compound & functional & remark & valence offset (film less substrate) [eV] \\
\hline
rhombohedral MgPdF$_6$(01$\bar{1}$2)/cubic Sc$_2$O$_3$(110) heterostructure & ML-r2SCAN+rVV10 with HSE06 band edges & - & -2.3 \\
trigonal Ge$_3$N$_4$(10$\bar{1}$0)/cubic LiBr(110) heterostructure, fit 3 & ML-r2SCAN+rVV10 with HSE06 band edges & - & 0.5 \\
cubic Dy$_2$O$_3$(110)/cubic CdTe(110) heterostructure & ML-r2SCAN+rVV10 with HSE06 band edges & 4f levels left out & -1.6 \\
orthorhombic ZnCl$_2$(010)/tetragonal NdSF(001) heterostructure & ML-r2SCAN+rVV10 with HSE06 band edges & 4f levels left out & -1.3 \\
Fd-3m La2Hf2O7(110) on Pm-3m LaAlO3(110) & ML-r2SCAN+rVV10 with HSE06 band edges & - & 0.2 \\
cubic LiF(100)/tetragonal MnF$_2$(100) heterostructure & ML-r2SCAN+rVV10 with HSE06 band edges & - & -3.2 \\
hexagonal MoTe$_2$(0001)/hexagonal MoSe$_2$(0001) heterostructure, fit 2 & ML-r2SCAN+rVV10 with HSE06 band edges & - & 0.2 \\
cubic SrTiO$_3$(100)/hexagonal MoTe$_2$(0001) heterostructure & ML-r2SCAN+rVV10 with HSE06 band edges & - & -1.5 \\
orthorhombic AlGaN$_2$(100) [wurtzite (11-20)]/orthorhombic BaSiN$_2$(010) heterostructure & ML-r2SCAN+rVV10 with HSE06 band edges & - & -2.1 \\
tetragonal Ag$_2$BaGeS$_4$(100)/cubic ZrO$_2$(111) heterostructure, fit 2 & ML-r2SCAN+rVV10 with HSE06 band edges & - & 2.7 \\
orthorhombic Ag$_2$SeO$_4$(011)/orthorhombic BiInO$_3$(100) heterostructure & ML-r2SCAN+rVV10 with HSE06 band edges & - & -0.3 \\
rhombohedral CaCN$_2$(01$\bar{1}$2)/cubic GaAs(110) heterostructure & ML-r2SCAN+rVV10 with HSE06 band edges & - & -2.2 \\
cubic GaP(110)/rhombohedral MgCN$_2$(01$\bar{1}$2) heterostructure & ML-r2SCAN+rVV10 with HSE06 band edges & - & 1.9 \\
monoclinic MgWO$_4$(010)/tetragonal Na$_2$HgO$_2$(110) heterostructure & ML-r2SCAN+rVV10 with HSE06 band edges & - & -1.1 \\
cubic NaI(100)/orthorhombic SrV$_2$O$_6$(100) heterostructure & ML-r2SCAN+rVV10 with HSE06 band edges & - & 3.5 \\
Pnnm RuAs2(010) on Pnma Sb2Se3(100) & ML-r2SCAN+rVV10 with HSE06 band edges & - & 0.0 \\
orthorhombic SrSnO$_3$(010)/orthorhombic SrV$_2$O$_6$(100) heterostructure & ML-r2SCAN+rVV10 with HSE06 band edges & - & 2.5 \\
tetragonal BaTiO$_3$(110)/cubic ZnTe(110) heterostructure, fit 2 & ML-r2SCAN+rVV10 with HSE06 band edges & - & -2.9 \\
tetragonal Sr$_4$P$_2$O(101)/orthorhombic RuSb$_2$(010) heterostructure & ML-r2SCAN+rVV10 with HSE06 band edges & - & -0.2 \\
orthorhombic Gd$_3$GaO$_6$(110)/orthorhombic TlF$_3$(101) heterostructure & ML-r2SCAN+rVV10 with HSE06 band edges & 4f levels left out & 2.7 \\
trigonal CaSb$_2$O$_6$(11$\bar{2}$0)/monoclinic AlWO$_4$(20$\bar{1}$) heterostructure & ML-r2SCAN+rVV10 with HSE06 band edges & - & -1.8 \\
rhombohedral GaF$_3$(10$\bar{1}$4)/monoclinic HgCdO$_2$(11$\bar{1}$) heterostructure & ML-r2SCAN+rVV10 with HSE06 band edges & - & -4.2 \\
orthorhombic ScAlN$_2$(100) [wurtzite (11-20)]/rhombohedral RbErS$_2$(0001) heterostructure & ML-r2SCAN+rVV10 with HSE06 band edges & 4f levels left out & -2.2 \\
trigonal CaCd$_2$P$_2$(10$\bar{1}$1)/tetragonal Hg$_2$GeSe$_4$(001) heterostructure, fit 2 & ML-r2SCAN+rVV10 with HSE06 band edges & - & 0.9 \\
monoclinic BaO$_2$H$_2$(10$\bar{1}$)/cubic ZnSe(111)A heterostructure, fit 2 & ML-r2SCAN+rVV10 with HSE06 band edges & - & -2.5 \\
rhombohedral NaYS$_2$(0001)/monoclinic BiO$_2$(11$\bar{1}$) heterostructure & ML-r2SCAN+rVV10 with HSE06 band edges & - & 1.1 \\
hexagonal SrCuAs(0001)/rhombohedral ScCl$_3$(0001) heterostructure & ML-r2SCAN+rVV10 with HSE06 band edges & - & 4.3 \\
orthorhombic SrTa$_2$O$_6$(100)/tetragonal AgAlS$_2$(101) heterostructure & ML-r2SCAN+rVV10 with HSE06 band edges & - & -3.0 \\
trigonal La$_2$O$_3$(0001)/orthorhombic V$_2$MoO$_8$(010) heterostructure & ML-r2SCAN+rVV10 with HSE06 band edges & - & 0.2 \\
orthorhombic RuP$_2$(010)/tetragonal AlInP$_2$(100) [zincblende (110)] heterostructure & ML-r2SCAN+rVV10 with HSE06 band edges & - & -0.1 \\
Fm-3m CaS(100) on P63/mmc GaSe(0001) & ML-r2SCAN+rVV10 with HSE06 band edges & - & 0.1 \\
monoclinic VS$_4$(010)/trigonal MgO$_2$H$_2$(0001) heterostructure, fit 2 & ML-r2SCAN+rVV10 with HSE06 band edges & - & 0.4 \\